These calculated values have been blurred a little, so none is exact

## 2H-AlN, gallium on the aluminum site next to silicon replacing an aluminum atom
approximate HSE06 results
binding energy of the neutral pair: -0.12 eV

## HfZrO4 in Pc, Mg substituting for Hf next to Sr at a Hf site, an ordered alloy
approximate HSE06 results
remark: the host may rearrange around Mg_Hf–Sr_Hf(-2)
binding energy of the -2 complex: 1.3 eV

## orthorhombic Si2N2O, complex of substitutional aluminum on the silicon sublattice and a missing nitrogen atom
approximate HSE06 results
remark: Al_Si–v_N can rearrange into a lower defect; v_N(0) can rearrange into a lower defect; v_N can rearrange into a lower defect
charge-neutral pair binding energy: 3.93 eV

## 4H-SiC in P63mc, Ge in place of one Si atom next to an extra, interstitial O atom
approximate HSE06 results
neutral-state association energy: 0.26 eV